Estimates, from a fitted model

For each compound: ML-estimated thermal conductivity [W/(m K)]; ML-estimated Debye temperature Θ_D [kelvin]; ML-estimated formation enthalpy [eV/at.]; ML-estimated Young's modulus [GPa]
BaLaSb = 2.8, 180, -1.02, 55
Tb2MoP4 = 6.3, 350, -1.11, 140
La₅Cd₂Te₂ [No. 63] = 4.5, 179, -0.90, 64
Ca₄RuO₆ = 3.0, 451, -2.75, 140
Ag₂Fe₂B₂O₇ = 3.0, 380, -1.71, 110
Ba₂BOs₆Cl₁₇ = 0.9, 156, -1.07, 27
SrAgSbO₃ = 1.2, 246, -1.77, 62
FeCl2O6 = 2.9, 261, -0.37, 32
Zr0.448Pd0.672Ir0.98Sb0.9 = 6.3, 218, -0.59, 140
Ag1.99Te0.9O0.1 [P21/c] = 0.29, 144, -0.12, 36
Ca₄ErB₃SO₉ = 2.2, 455, -3.14, 100
Cr₀.₆₇CuGe₁.₃₃S₄ = 1.4, 297, -0.55, 65
ZrRuN = 14, 439, -1.16, 330
Rb₂YLuF₈ = 2.0, 285, -3.98, 60
BaC₁₃Cl₆O₁₂ = 2.4, 194, -0.68, 13
Ca5Ga2Sb6 = 1.4, 243, -0.85, 62
ErSbSe₃ [No. 62] = 0.79, 194, -1.13, 49
Ag₃ErN₆O₁₈ = 0.8, 209, -0.56, 23
Li₆BeZr₃S₃O₁₉ = 2.4, 542, -2.60, 110
TmPdSb = 3.0, 269, -1.19, 120
Ti₂BeAl₂O₈ = 3.7, 774, -3.29, 270
FeBrO = 6.9, 234, -1.25, 47
CsAsS₂ = 1.0, 141, -0.77, 17
V₄SiSe₄ = 1.8, 322, -0.81, 110